Predictions of a model fitted to DFT for materials that may not exist

[ML-DFT (r2SCAN)] Zr₉GeSe₁₇ [P6₃/mmc, No. 194]: heat of formation = -1.45 eV per atom
[ML-r2SCAN+rVV10] Pm-3m Ni3Si(110) on P6322 BaAl2O4(0001) (remark: this method failed a lab check): work of separation W_sep = 2.12 J m⁻²
[ML-HSE06 + spin-orbit coupling] HgₓMg₁₋ₓS (x = 0.1875)/InₓAl₁₋ₓP (x = 0.625) heterojunction on a (110) GaAs substrate (remark: this method failed a lab check): conduction band step from the first layer to the second layer = 0.31 eV
[ML-DFT (r2SCAN)] V2TcN3 [P-6m2], (0001) surface: E_surf = 1.96 J m⁻²
[ML-hybrid DFT (HSE06)] InAl₃Te₆ [P1, No. 1], antisite In on the Te sublattice (remark: further charges may be stable): ε(-/0) − Ev = 1.34 eV
[ML-hybrid DFT (HSE06)] FeNbF₆ [P1̄, No. 2], (1̄11) surface plane, from the bulk band edges: VBM depth below vacuum = 5.96 eV
[an ML model of the study of adsorption in HSE06 (starting from r2SCAN's structures)] Ca2Y6SbSe7 [P63/mmc], (10-12) surface: hydrogen adsorption energy calculated with the HSE06 hybrid functional = -0.99 eV
[ML-HSE06 + spin-orbit coupling] In0.3125Ga0.6875As/ZnSe on GaAs(001) (remark: this method failed a lab check): valence band step from the second layer to the first layer = 1.03 eV
[ML-DFT (r2SCAN)] CaLuGe₄N₇ [P2₁, No. 4]: CBM effective mass = 0.29 m0
[ML-r2SCAN+rVV10 with HSE06 band edges] RbAs [P21/c], As vacancy, in the growth that favours it most (remark: further charges may be stable): formation energy with the Fermi level at midgap = 0.79 eV
[an ML model of the study of adsorption in HSE06 (starting from r2SCAN+rVV10's structures)] Cu2BeSiS4 [Pmn21], (230) surface: energy of adsorption of CO from the Heyd–Scuseria–Ernzerhof (HSE06) functional = -0.60 eV
[ML-DFT (r2SCAN)] BaMg₂(PO₄)₂ [P3̄, No. 147]: predicted band gap = 5.57 eV
[an ML model of a dielectric-dependent hybrid + spin-orbit coupling] PbSnₓTi₁₋ₓO₃ (x = 0.5)/KNbₓSb₁₋ₓO₃ (x = 0.5) heterojunction on a (001) KTa₀.₂₅Nb₀.₇₅O₃ substrate (remark: this method failed a lab check): conduction band step from the first layer to the second layer = 0.20 eV
[ML-r2SCAN+rVV10] P4̄3m Cu₃VSe₄(110)/Fm3̄m LaTe(100) interface (remark: this method failed a lab check): work of separation W_sep = 1.15 J m⁻²
[ML-r2SCAN+rVV10] Al₂HfSe₅ [C2/m, No. 12], neutral vacant Se site, Se-rich: formation energy E_f = 2.77 eV
[ML-PBEsol + spin-orbit coupling] NbCuGe₄ [P3̄c1, No. 165]: intrinsic resistivity at 300 K = 39.2 μΩ-cm
[ML-DFT (r2SCAN)] SbNpO₅ [C2/c, No. 15], (201̄) surface plane: VBM depth below vacuum = 6.49 eV
[ML-hybrid DFT (HSE06)] Ge₃₁As₁₂ [R32, No. 155], substitutional Ti on the Ge site (remark: further charges may be stable): ε(-/0) − Ev = 0.64 eV
[ML-DFT (r2SCAN)] crystalline Au₃Ni on top of a-Al₂O₃ (remark: a learned potential made the glass; this method failed a lab check): WF_eff = 5.15 eV
[ML-r2SCAN with hybrid band edges] a-As₂O₅/InP stack (remark: a learned potential made the glass; this method failed a lab check): conduction band step from the semiconductor to the insulator = 1.64 eV
[ML-DFT (r2SCAN)] CaPd₆Sn₄ [P6̄m2, No. 187]: shear elastic modulus = 25.1 GPa
[ML-DFT (r2SCAN)] melt-quenched amorphous Ni–Si–B (5 at.% Ni, 64 at.% Si and 31 at.% B) (remark: a learned potential made the glass): gravimetric density = 4.12 g/cm³
[ML-r2SCAN+U] MgFeO(AlO₃) [Pnma, No. 62], (010) surface plane: VBM depth below vacuum = 5.63 eV
[ML-RPBE] Ta₃Sn [Cmcm, No. 63], (100) surface plane: OH adsorption energy (RPBE) = -1.59 eV